Neural-network predictions for materials that may not exist.

Er3O4Br in Cmcm; ML-r2SCAN; high-frequency dielectric constant ε∞ 3.7
silver vanadium sulfide Ag3VS4 in P-43m; ML-r2SCAN and r2SCAN+rVV10; high-frequency dielectric constant ε∞ 5.4
NiMnSrNa2BaO6 in P-1; ML-HSE06; high-frequency dielectric constant ε∞ 4.0
LaBaSbSe4 in P2_1/m; ML-HSE06; high-frequency dielectric constant ε∞ 7.5
Sr3Zr4Sn(AsO4)8 in Cm; ML-HSE06; high-frequency dielectric constant ε∞ 3.0
Mg(N3)2 (magnesium diazide) in P2_1/c; ML-HSE06; high-frequency dielectric constant ε∞ 2.7
Ba3Li2Si2Bi2Se11 in P2_1; ML-r2SCAN; ion-clamped dielectric constant (r²SCAN) 6.5
sodium lutetium selenide NaLuSe2 in R-3m; ML-r2SCAN and r2SCAN+rVV10; high-frequency dielectric constant ε∞ 5.5
intermetallic TiCuIn in F-43m; ML-r2SCAN; high-frequency dielectric constant ε∞ 27
aluminum indium gallium arsenide AlIn9Ga2As12 in C222_1; ML-r2SCAN; ion-clamped dielectric constant (r²SCAN) 12
FeCdSiSb2As2 in C222; ML-HSE06; high-frequency dielectric constant ε∞ 19
Cs3Na3TlGaSb4 in P-1; ML-HSE06; high-frequency dielectric constant ε∞ 7.5
TiSi (titanium monosilicide) in F-43m; ML-HSE06+D3; high-frequency dielectric constant ε∞ 19
In4Al2O9 in P21/c; ML-r2SCAN; ion-clamped dielectric constant (r²SCAN) 3.9
Bi3SbS7 in Amm2; ML-r2SCANh; high-frequency dielectric constant ε∞ 9
CuNb2La6TeO18 in P1; ML-HSE06; high-frequency dielectric constant ε∞ 4.2
cerium titanium fluoride CeTiF6 in Immm; ML-r2SCAN+U and HSE06; high-frequency dielectric constant ε∞ 2.2
Ni2PtO6 in C2/m; ML-r2SCAN and r2SCAN+rVV10; high-frequency dielectric constant ε∞ 10
FeCsPO5 in P-1; ML-r2SCAN and HSE06; high-frequency dielectric constant ε∞ 3.1
TiZrP4O14 in P-3; ML-r2SCAN+U; high-frequency dielectric constant ε∞ 3.1
YInO3 in P63/mmc; ML-HSE06; high-frequency dielectric constant ε∞ 3.8
V2O2F3 in Cc; ML-r2SCAN+U and HSE06; high-frequency dielectric constant ε∞ 4.1
francium lanthanum sulfide FrLaS2 in R-3m; ML-r2SCAN and r2SCAN+rVV10; high-frequency dielectric constant ε∞ 4.6
Sr6GaP5O20 in I-4c2; ML-r2SCAN; high-frequency dielectric constant ε∞ 2.7